Estimates for ideal, clean interfaces

According to ML-predicted r2SCAN+rVV10, Cmcm ScSi(010) on Fm-3m BaTe(100) (remark: this method failed a lab check: work of separation) has a work of separation (WoS) of 0.64 J/m^2.
According to ML-predicted r2SCAN+rVV10, titanium dioxide (001) (brookite type) with a thallium (0001) overlayer (remark: this method failed a lab check: a work of adhesion's change between two substrates) has an interfacial cleavage energy of 0.5 J/m^2.
At the ML-predicted r2SCAN+rVV10 level, a Pm-3m potassium auride oxide (110)/Fd-3m lanthanum hafnate (110) junction shows a work of separation (WoS) of 0.93 J/m^2.
According to ML-predicted r2SCAN+rVV10, I4/mmm TaNi2(112) on Fm-3m LiI(110) (remark: this method failed a lab check: work of separation) has a work of separation (WoS) of 0.88 J/m^2.
At the ML-predicted r2SCAN+rVV10 level, a P-3m1 BaMg2P2 (0001)/C2/c bismuth vanadate (010) junction shows a work of separation (WoS) of 1.23 J/m^2.
According to ML-predicted r2SCAN+rVV10, a P6_3/mmc titanium (10-11)/P6_3/mmc manganese antimonide (10-11) junction has a work of separation (WoS) of 3.54 J/m^2.
According to ML-predicted r2SCAN+rVV10, a Pm-3m MgAu (111)/P4/nmm PaAs2 (001) junction has a work of separation (WoS) of 1.43 J/m^2.
At the ML-predicted r2SCAN+rVV10 level, P63/mcm Sc5Ge3(0001) on Im-3m Mo(111) shows a work of separation (WoS) of 4.07 J/m^2.
According to ML-predicted r2SCAN+rVV10, an I4/mmm diplatinum silicide (112)/F-43m copper(I) iodide (100) junction (remark: this method failed a lab check: work of separation) has a work of separation (WoS) of 1.02 J/m^2.
At the ML-predicted r2SCAN+rVV10 level, a P6/mmm scandium diboride (0001)/Pm-3m HoMg (100) junction shows a work of separation (WoS) of 4.34 J/m^2.
At the ML-predicted r2SCAN+rVV10 level, a Pm-3m tetrairon nitride (110)/F-43m aluminum phosphide (110) junction (remark: this method failed a lab check: work of separation) shows a work of separation (WoS) of 2.45 J/m^2.
At the ML-predicted r2SCAN+rVV10 level, an Im-3m tungsten (100)/Fm-3m dirhodium phosphide (110) junction shows a work of separation (WoS) of 4.62 J/m^2.
According to ML-predicted r2SCAN+rVV10, an I4_1md niobium phosphide (001)/Fd-3m carbon (100) junction (remark: this method failed a lab check: work of separation) has a work of separation (WoS) of 5.96 J/m^2.
At the ML-predicted r2SCAN+rVV10 level, a P6_3/mmc magnesium (0001)/Fd-3m HfMo2 (100) junction shows a work of separation (WoS) of 2.71 J/m^2.
At the ML-predicted r2SCAN+rVV10 level, TiAl-terminated antiperovskite-type Ti3AlN (001) with a bismuth (0001) overlayer (remark: this method has passed no lab check, and failed one on pairs that react) shows an interfacial cleavage energy of 1.13 J/m^2.
According to ML-predicted r2SCAN+rVV10, a Pnma lanthanum gallate (100)/Pm-3m cesium lead chloride (110) junction has a work of separation (WoS) of 0.91 J/m^2.
At the ML-predicted r2SCAN+rVV10 level, Pm-3n V3Sb(100) on Im-3m Nb(100) shows a work of separation (WoS) of 4.05 J/m^2.
According to ML-predicted r2SCAN+rVV10, a P6/mmm LaGa2 (10-12)/I4/mmm Ba3In2O6 (001) junction (remark: this method failed a lab check: work of separation) has a work of separation (WoS) of 1.34 J/m^2.
According to ML-predicted r2SCAN+rVV10, a Pnma Pt3Ge2 (101)/C2/c lutetium niobate (010) junction (remark: this method failed a lab check: work of separation) has a work of separation (WoS) of 0.47 J/m^2.
At the ML-predicted r2SCAN+rVV10 level, an I4/mmm molybdenum disilicide (101)/P6_3/mmc copper(II) sulfide (0001) junction shows a work of separation (WoS) of 1.94 J/m^2.
At the ML-predicted r2SCAN+rVV10 level, a F-43m copper(I) iodide (100)/F-43m silicon carbide (100) junction shows a work of separation (WoS) of 1.63 J/m^2.
At the ML-predicted r2SCAN+rVV10 level, a P-3m1 hafnium ditelluride (0001)/P6_3/mmc titanium aluminum carbide 312 (0001) junction shows a work of separation (WoS) of 1.86 J/m^2.
According to ML-predicted r2SCAN+rVV10, a R-3m Pt3Te4 (0001)/P4/nmm lead fluorobromide (001) junction (remark: this method failed a lab check: work of separation) has a work of separation (WoS) of 0.24 J/m^2.
According to ML-predicted r2SCAN+rVV10, a Fm-3m sodium chloride (110)/Cmc2_1 Ge2ON2 (110) junction has a work of separation (WoS) of 0.71 J/m^2.